Values estimated by a neural network for real and hypothetical materials

Task: estimate the ML-r²SCAN with HSE06's shift result for amorphous Co52Hf40Ta8 oxide (remark: a learned potential made the glass; this method failed a lab check).
Answer: estimated optical band gap Eg from the Tauc plot 4.21 eV

Task: estimate the ML-HSE06 hybrid DFT result for Sc2GeSe5 [No. 44].
Answer: electronic contribution to the dielectric constant 7.29

Task: estimate the ML-r²SCAN+rVV10 result for Cs2ZnTe4 (cesium zinc telluride) [No. 62].
Answer: estimated E_gap 0.96 eV

Q: What does ML-r²SCAN+rVV10 give for a (100)-oriented Na6H12N2O6P2Zn2 surface [No. 14]?
A: The E_surf is 0.34 J m-2.